amorphous Si0.78Ca0.16Ti0.06O1.14N0.47
functional: ML-r2SCAN with HSE06's shift
remark: a learned potential made the glass; this method failed a lab check
estimated band gap energy by the Tauc method: 4.01 eV